Mo2Ni3P (P63/mmc, no. 194) | ML-r2SCAN+rVV10 | B/G ratio: 1.98